Machine-learning estimates, not calculations

At the surrogate hybrid DFT (HSE06) level, the (V_Zn + Fe_Zn) complex in zinc-blende ZnSe (space group F-43m) shows a pairing energy (positive means attraction) for Fe_Zn^0 + V_Zn^0 -> (Fe_Zn-V_Zn)^0 of 0.3 eV.